1. orthorhombic HgCaBaP2 [Cmc21], T = 300 K: ML-r2SCAN+rVV10 median free path of the heat carriers 32.8 nm